Estimated by a model fitted to DFT

Crystal & Space group & System & Functional & Binding energy (positive if they attract) (between neutral defects) [eV] \\
\hline
4H-SiC & P63mc & complex of the Pd_Si substitutional defect and the Sc-on-Si substitution at nearest-neighbour separation & surrogate HSE06 & 0.47 \\